The numbers that follow are not calculations or measurements: all are machine-learned estimates of what the specified method would give. Some random noise has been added.

If ML-estimated HSE06 is used for BeO (P63mc) containing Zn at an interstitial site and Br occupying one O site as nearest neighbours (remark: all defects neutral), the resulting binding energy is -1.6 eV.
Next is Mo at an interstitial site at the interface of Zr3Si2 on Ge(110) (remark: an idealized interface), where ML-estimated r2SCAN puts the dopant segregation energy (best interface site relative to the semiconductor interior, negative if the interface is preferred) at -3.0 eV.
ML-estimated r2SCAN puts the energy of segregation (dopant at the optimal interface site minus dopant in the semiconductor) for the Pt2Ge (Fe2P type)/Ge(001) interface with the Zn interstitial (remark: an idealized interface) at -2.5 eV.
At the ML-estimated r2SCAN level, the best-site segregation energy (interface minus semiconductor interior) for interstitial Mo sitting between the Cu film and the Si(001) surface (remark: an idealized interface) is -1.1 eV.
Next is a vacancy decorated with two Te and two S on adjacent substitutional sites in Ge, where ML-estimated HSE06 puts the total neutral-cluster binding energy at 8.6 eV.
[ML-estimated r2SCAN] The relaxed separation work (lower of the values for leaving the impurity on the film or on the substrate) for an overlayer of Rh(111) on LaPO4(010) (monazite structure) with 3.5 C atoms per square nanometre at the buried interface (remark: not checked against measurements) is 0.1 J/m2.
In this work, the relaxed film-substrate work of separation for Ga2O3(100) (β-gallia structure) covered first with S at 10.2 atoms per nm² and then with Ca(001) (remark: not checked against measurements) at the ML-estimated r2SCAN level is about 0.7 J/m2.
For the Pd interstitial trapped by the vacancy-centred Sn4V cluster in silicon, we find the ML-estimated HSE06 trap binding energy (last interstitial only, all species neutral, positive if trapped) to be 1.8 eV.
The ML-estimated HSE06 data give the trap binding energy (last interstitial only, all species neutral, positive if trapped) for a complex of one vacancy and four Zn on adjoining lattice sites in Si (Fd-3m) after capturing the Au interstitial as 3.64 eV.
Checked the ML-estimated r2SCAN segregation energy (final minus initial energy as the dopant leaves the semiconductor interior for the best interface site) for the Cu/Si(001) heterointerface hosting the Ni_i defect (remark: an idealized interface) and got -1.8 eV.
[ML-estimated r2SCAN] The relaxed separation energy per unit area for a film of Au(001) on ZrO2(210) (polar orthorhombic hafnia structure) with 1.2e15 B atoms per square centimetre at the interface (remark: not checked against measurements) is 0.8 J/m².
We report the ML-estimated r2SCAN relaxed work of adhesion for Ir(001)/rhombohedral perovskite-type LaAlO3(11-20) with 3.3 atoms of O per square nanometre between film and substrate (remark: not checked against measurements) as 1.7 J/m2.
The ML-estimated HSE06 functional places the binding energy (cost of moving the two defects far apart, all species neutral) for substitutional Ge on the Si site and S substituting for N on neighbouring sites in Si3N4 (P63/m) at about 1.12 eV.
For the Bi_Al substitutional defect paired with a single Se atom replacing O at nearest-neighbour distance in Al2O3 (C2/m), we find the ML-estimated HSE06 defect binding energy (pair and separate parts all uncharged, positive means bound) to be -0.1 eV.
For one Nb atom in an interstitial position directly beside interstitial Ru in Si (Fd-3m), the binding energy (energy released when two neutral defects form a neutral pair) at the ML-estimated HSE06 level of theory is about 1.1 eV.
Method: ML-estimated HSE06; property: interstitial trapping energy; structure: the Mg4V complex in silicon with the N_i defect attached (remark: all defects neutral); value: 3.0 eV.
